ML-r²SCAN gives Cu1 Pd1 Te2 [No. 164] an E_f of -0.19 eV/atom.
ML-HSE06 gives C2 Hf4 S1 Sb1 [No. 6] a predicted band gap E_g of 0.00 eV.
an ML model of the study of a defect (r²SCAN+rVV10, against HSE06's band edges, with one trapped carrier's self-interaction removed) gives substitutional Se on the Br site (SeBr) in Br4 O3 Rb6 Sn2 [No. 164] (remark: further charges may be stable) a defect formation energy (DFE) with E_F at the center of the band gap, under defect-favoring growth conditions of 0.23 eV.
ML-r²SCAN+rVV10 gives glassy 81.6SiO₂–8.2BaO–8.2TiO₂–2B₂O₃ (mol%) (remark: a learned potential made the glass) a formation energy of -3.02 eV/atom.
ML-r²SCAN+rVV10 with HSE06 band edges predicts that ZrS₃ monolayer supported on Bi(011̄2) (remark: this method failed a lab check) has a Schottky barrier Φ_n of 0.11 eV.
ML-r²SCAN on a learned potential's paths gives Zn migration by the interstitial mechanism in Zn2ZrO4 [P4322] (charge: 2, path: the easiest) an activation barrier for hopping of 0.31 eV.
ML-r²SCAN with HSE06 band edges predicts that Pb vacancy in PbSnO3 [Ima2] (in the growth that favours it most) (remark: further charges may be stable) has a defect formation energy E^f for a mid-gap Fermi level of 1.47 eV.
ML-r²SCAN gives a dilute Si impurity in aluminium [No. 194] a solution enthalpy referenced to the pure solute element of 0.67 eV.
ML-r²SCAN predicts that Ge4 Mg2 Ni4 Zr1 [No. 71] has a shear modulus of elasticity of 65 GPa.
ML-r²SCAN predicts that F6 Nb1 O6 Ta3 [No. 6] has a shear modulus of elasticity of 61 GPa.
ML-r²SCAN gives the (101̄1) face of Ag2 Au2 Mg2 Sr1 Zn8 [No. 166] a γ_surf of 0.94 J m⁻².
ML-r²SCAN predicts that Mg2TiGa [Cmcm] has a shear modulus of elasticity of 40.8 GPa.